At the ML-r2SCAN level, the (001) surface plane of AlV₁₄O₁₅ in Pmmm shows a surface energy γ of 1.47 J/m^2. At the ML-r2SCAN level, the (101) surface plane of YAgGe₂ in P2₁/m shows a surface energy γ of 0.86 J/m^2.